Surrogate-model predictions

{"formula": "Ni(111) on TaN-ended Ta2N(11−21) (ε-Fe2N structure)", "xc": "ML-predicted r2SCAN+rVV10", "remark": "this method has passed no lab check, and failed one on pairs that react", "ideal work of separation [J/m2]": 4.48}
{"formula": "hexagonal AlN(10-10) with a fergusonite GdNbO4(110) overlayer", "xc": "ML-predicted r2SCAN+rVV10", "ideal work of separation [J/m2]": 1.93}
{"formula": "trigonal La2O3(01-11) with an orthorhombic HfSi(001) overlayer", "xc": "ML-predicted r2SCAN+rVV10", "remark": "this method failed a lab check: work of separation", "ideal work of separation [J/m2]": 1.81}
{"formula": "cubic BaSnO3(110) with an orthorhombic Sr2PdO3(001) overlayer", "xc": "ML-predicted r2SCAN+rVV10", "ideal work of separation [J/m2]": 0.92}
{"formula": "cubic K2O(111) with a hexagonal SrPd5(10-10) overlayer", "xc": "ML-predicted r2SCAN+rVV10", "remark": "this method failed a lab check: work of separation", "ideal work of separation [J/m2]": 0.99}
{"formula": "orthorhombic RbO(001) with a cubic Cs2SnCl6(110) overlayer", "xc": "ML-predicted r2SCAN+rVV10", "ideal work of separation [J/m2]": 0.22}
{"formula": "tetragonal Na2HgO2(110) with a cubic ZrN(100) overlayer", "xc": "ML-predicted r2SCAN+rVV10", "remark": "this method failed a lab check: work of separation", "ideal work of separation [J/m2]": 3.03}
{"formula": "tetragonal MoSi2(110) with a WC-type MoP(10-10) overlayer", "xc": "ML-predicted r2SCAN+rVV10", "ideal work of separation [J/m2]": 2.34}
{"formula": "I-43d Cu15Si4(100) on Pm-3m Ni3Si(100)", "xc": "ML-predicted r2SCAN+rVV10", "ideal work of separation [J/m2]": 4.3}
{"formula": "cubic Si(111) with a cubic Fe(100) overlayer", "xc": "ML-predicted r2SCAN+rVV10", "remark": "this method failed a lab check: work of separation", "ideal work of separation [J/m2]": 4.1}
{"formula": "Fd-3m ScNi2(111) on Pm-3m MgAg(111)", "xc": "ML-predicted r2SCAN+rVV10", "ideal work of separation [J/m2]": 3.26}
{"formula": "rhombohedral LaAlO3(0001) with a cubic ZrO2(111) overlayer", "xc": "ML-predicted r2SCAN+rVV10", "ideal work of separation [J/m2]": 1.01}